A fitted model's guesses for materials that may not exist (not calculations).

Within ML-r²SCAN, the Pd host with Pb solute at T = 850 K is found to have a Gibbs free energy of grain boundary segregation of -0.31 eV.

Within ML-r²SCAN, Mg in Cu at 650 K is found to have a Gibbs free energy of grain boundary segregation of -0.46 eV.

the Ti host with Ta solute at T = 650 K was studied in ML-r²SCAN, where its Gibbs free energy of grain boundary segregation equals -0.21 eV.

the Ag host with Mn solute at T = 700 K was studied in ML-r²SCAN, where its Gibbs free energy of grain boundary segregation equals -0.01 eV.

the Pd host with Mn solute at T = 500 K was studied in ML-r²SCAN, where its Gibbs free energy of grain boundary segregation equals -0.02 eV.

the Pt host with K solute at T = 700 K was studied in ML-r²SCAN, where its Gibbs free energy of grain boundary segregation equals -1.28 eV.

the Cu host with P solute at T = 650 K was studied in ML-r²SCAN, where its Gibbs free energy of grain boundary segregation equals -0.85 eV.

the Cu host with Ba solute at T = 700 K was studied in ML-r²SCAN, where its Gibbs free energy of grain boundary segregation equals -2.29 eV.

Within ML-r²SCAN, Ni in Au at 700 K is found to have a Gibbs free energy of grain boundary segregation of -0.17 eV.

Within ML-r²SCAN, the Al host with La solute at T = 700 K is found to have a Gibbs free energy of grain boundary segregation of -1.80 eV.

the Cu host with Rh solute at T = 450 K was studied in ML-r²SCAN, where its Gibbs free energy of grain boundary segregation equals -0.13 eV.

Within ML-r²SCAN, the Mo host with In solute at T = 650 K is found to have a Gibbs free energy of grain boundary segregation of -0.92 eV.

Within ML-r²SCAN, the Ru host with S solute at T = 550 K is found to have a Gibbs free energy of grain boundary segregation of -1.68 eV.

the Rh host with Na solute at T = 600 K was studied in ML-r²SCAN, where its Gibbs free energy of grain boundary segregation equals -0.75 eV.

Te in Cu at 500 K was studied in ML-r²SCAN, where its Gibbs free energy of grain boundary segregation equals -0.96 eV.

Within ML-r²SCAN, the Pt host with W solute at T = 500 K is found to have a Gibbs free energy of grain boundary segregation of -0.04 eV.